Compound  Space group  Theory  L*
Rh5InGe  P4/mmm  ML-r²SCAN  83.1
Sr10Ca18Zr12Ti3Nb2  P-6  ML-r²SCAN  80.9
BaSrCu4As2P2  P4/nmm  ML-r²SCAN  59.3
Ca2AgZnN  P21/m  ML-r²SCAN  72.5
FeNb8  I4/mmm  ML-r²SCAN  82.5
Ba3Rh4Au4  Immm  ML-r²SCAN  77.1
Mg6Ir5Rh10  C2/c  ML-r²SCAN  86.3
CaIrInGa  Cmc21  ML-r²SCAN  77.5
Sn2Ni3In2  R3m  ML-r²SCAN  76.8
Ga8Sn3  C2/m  ML-r²SCAN  93.6
Ba2Ga42Cu7AuN28  P4/mmm  ML-r²SCAN  60.8
Cu2Ni9Ir4Rh2  Pmm2  ML-r²SCAN  86.9